These calculated values have been blurred a little, so none is exact

Q: What does approximate HSE06 give for mobile interstitial Na, q = +1 in GeO2 (α-quartz) (remark: 1 of the search's elastic bands or relaxations gave no result, which could hide a lower path)?
A: The rate-limiting migration barrier (along [0 0 1]) is 0.22 eV.

Q: What does approximate r2SCAN give for C migration by the interstitial mechanism in Ge [Fd-3m] (diamond-cubic, charge 0, unpaired electrons: 2)?
A: The diffusion barrier (in all three dimensions) is 0.67 eV.

Task: estimate the approximate HSE06 result for the Ag interstitial in the +1 charge state in TiO2 (rutile).
Answer: migration barrier (along [0 0 1]) 0.86 eV

Q: What does approximate r2SCAN give for Br on interstitial sites carrying total charge +1 in GaAs (zinc-blende)?
A: The kinetic barrier to long-range diffusion (in all three dimensions) is 1.24 eV.

Q: What does approximate r2SCAN give for Ga(Ru) diffusing via V(Ru) in Ru [P63/mmc] (hcp)?
A: The migration barrier (in all three dimensions) is 2.12 eV.

Task: estimate the approximate r2SCAN result for S_i in the -2 charge state in Y3Al5O12 [Ia-3d] (garnet) (remark: r2SCAN's barrier changed by +0.52 eV from the smaller supercell to the larger, so it may not be converged in the cell's size; In r2SCAN a form with the displaced host atom further from the guest, or the host further rearranged, lies up to 0.4 eV below the lowest compact form).
Answer: hopping barrier for long-range diffusion (along [1 -1 -1]) 2.31 eV

Task: estimate the approximate r2SCAN result for the Hf interstitial, q = 0 in WS2 [P63/mmc] (bulk 2H) (remark: In r2SCAN a form with the displaced host atom further from the guest, or the host further rearranged, lies up to 0.2 eV below the lowest compact form; If the spin changes on the way, to 2 unpaired electrons, the barrier in r2SCAN could be as low as 0.64 eV; If the spin changes on the way, to 2 unpaired electrons, the barrier in HSE06 could be as low as 0.69 eV).
Answer: activation energy for migration (within the (0 0 1) plane) 1.13 eV

Task: estimate the approximate r2SCAN result for Ti on Cu moving with a neighbouring V_Cu in Cu [Fm-3m] (fcc).
Answer: migration enthalpy (in all three dimensions) 0.17 eV

Q: What does approximate r2SCAN give for vacancy-mediated Sn_Si (V_Si partner) [-1] in 3C-SiC (unpaired electrons: 1) (remark: The final single points moved r2SCAN's barrier by -0.13 eV, so it depends on the k-points, or on which electronic state a run finds; At the lowest form or the saddle a carrier is only weakly bound, and spreads over much of the supercell)?
A: The long-range migration barrier (in all three dimensions) is 4.41 eV.

Q: What does approximate r2SCAN give for Pd on the Au site paired with a Au vacancy in Au (fcc)?
A: The long-range migration barrier (in all three dimensions) is 0.92 eV.

Task: estimate the approximate r2SCAN result for Hf_int(+4) in α-quartz SiO2 (remark: r2SCAN's barrier changed by +0.37 eV from the smaller supercell to the larger, so it may not be converged in the cell's size).
Answer: long-range migration barrier (along [0 0 1]) 1.47 eV

Q: What does approximate r2SCAN give for Fe(i), q = +3 in zircon, ZrSiO4 (unpaired electrons: 5)?
A: The migration energy (along [0 0 1]) is 0.04 eV.